Machine-learning estimates, not calculations

Compound; Functional; Work of separation [J/m²]
tetragonal FeNi (100) on a hexagonal Hf (10-11) substrate; estimated r²SCAN+rVV10; 4.4